Approximate values: calculated results with some random noise added.

Note that the approximate r2SCAN energy barrier for three-dimensional migration for H migration by the interstitial mechanism in In2O3 (Ia-3, bixbyite, charge +1) is 0.97 eV.
The energy barrier for three-dimensional migration that approximate r2SCAN assigns to Sn hopping between interstitial positions in ordered zinc blende SiGe (F-43m, q=0) is about 1.31 eV.
If approximate r2SCAN is used for Pt hopping between interstitial positions in zinc blende indium(III) phosphide (F-43m, q=0), the resulting energy barrier for three-dimensional migration is 0.8 eV.
Q: What is the approximate HSE06 migration energy for two-dimensional diffusion in the (0 0 1) plane for vacancy-assisted diffusion of substitutional N on O sites in rhombohedral lithium tantalate (R3c, q=+1)? A: 1.96 eV.
